Wherever a method is named below, the value is a machine-learned estimate of what it would give, not a calculation or measurement. Some random noise has been added.

In this work, the pairing energy (neutral defects, positive = bound) for the C_P–Znᵢ pair in 3C-GaP at the ML-estimated HSE06 hybrid DFT level is about 1.7 eV.
The ML-estimated r2SCAN meta-GGA number for the interface segregation energy of an interstitial Sc atom sitting between the Ag (fcc) film and the SiGe(100) surface (remark: an idealized interface) is about -2.66 eV.
The total binding energy (fully separated minus clustered, neutral charge states throughout) obtained with ML-estimated HSE06 hybrid DFT for the dopant-decorated vacancy Ga2V in diamond cubic silicon is about 2.9 eV.
The predicted binding energy (positive if they attract) (between neutral defects) for As on Si's site next to Ni on Si's site in zinc-blende SiGe (F-43m, an ordered alloy), using ML-estimated HSE06 hybrid DFT, is about 1.5 eV.
The ML-estimated HSE06 hybrid DFT result for the pair binding energy (> 0 is attractive) for neutral defects of the As–Zr complex (As_O–Zr_i) in rock-salt MgO is 6.35 eV.
This section concerns a complex of Zr at a substitutional site and a Mo interstitial in diamond-cubic Ge (Fd-3m, no. 227), whose binding energy Eb (positive if bound) for neutral defects in ML-estimated HSE06 hybrid DFT is about 1.77 eV.
The ML-estimated r2SCAN meta-GGA prediction for the minimum segregation energy (interface minus semiconductor interior, at the most favourable site) of one Ru atom in an interstitial position at the CaAl2 (relaxed from COD 1010450)/Si(111) interface (remark: an idealized interface) is -2.2 eV.
For reference, the ML-estimated r2SCAN meta-GGA relaxed interfacial work of separation for the Pt(111)/baddeleyite-type ZrO2(001) boundary decorated with Mg at a dose of 1.2e15 cm^-2 (remark: not checked against measurements) is about 1.45 J/m^2.
The binding energy (positive if they attract) (between neutral defects) for a vacancy of Ga next to Co on Ga's site in zinc-blende GaAs (F-43m), according to ML-estimated HSE06 hybrid DFT, is 0.34 eV.
If you need the interface segregation energy for the PtIn2/Si(100) interface with one Ag atom in an interstitial position (remark: an idealized interface), ML-estimated r2SCAN meta-GGA gives -2.24 eV.
For an interstitial vanadium atom at an interface site in the Ca (fcc)/SiGe(100) stack (remark: an idealized interface), ML-estimated r2SCAN meta-GGA gives the dopant segregation energy (best interface site relative to the semiconductor interior, negative if the interface is preferred) as -1.2 eV.
We consider Cu(001) on TiSi-terminated Ti5Si3(0001) with O impurities at 4.2e14 cm⁻² trapped beneath the film (remark: not checked against measurements), for which the ML-estimated r2SCAN meta-GGA impurity-modified work of separation is 1.3 J/m^2.
